Output of a DFT surrogate for materials that may not exist (not calculations)

Al6Ga2Sb [P-62m] by ML-r²SCAN => colour CIELAB (L*) 93.2
Cs3Tl3PbO8 [R-3m] by ML-r²SCAN => distance to the next conduction band 2.00 eV